Estimates for ideal, clean interfaces

At the ML-estimated r²SCAN+rVV10 level, I4_1md NbP(101)/Cmcm ScGe2(021) shows an ideal work of separation of 2.6 J m-2.
At the ML-estimated r²SCAN+rVV10 level, F-43m LuNiSb(110)/Fd-3m MgRh2O4(100) shows an ideal work of separation of 3.58 J m-2.
According to ML-estimated r²SCAN+rVV10, Pnma PdSi(011)/I4_1/amd Sn(101) has an ideal work of separation of 1.59 J m-2.
According to ML-estimated r²SCAN+rVV10, Cmcm ScGe(111)/I4/mcm Zr2Ni(211) has an ideal work of separation of 2.91 J m-2.